These calculated values have been blurred a little, so none is exact

The As_Si-O_C pair in 4H-SiC (P63mc) was studied in approximate HSE06, where its binding energy associated with As_Si(+1) + O_C(+2) → As_Si–O_C(+3) equals -1.4 eV.

The nearest-neighbour pair of the Lu-on-Hf substitution and one C atom in place of a host O atom in monoclinic HfO2 was studied in approximate HSE06, where its binding energy of the pair in charge state -3 equals -0.69 eV.